Machine-learning estimates for materials that may not exist (not calculations).

ML-r²SCAN+rVV10 predicts that a neutral Va_Ge center in Hg2GeSiAs4 in I-4 (germanium-rich environment) has an E_f of 1.5 eV.
ML-r²SCAN predicts that a neutral Va_O center in magnesium hafnate in R-3 (oxygen-rich environment) has an E_f of 7.1 eV.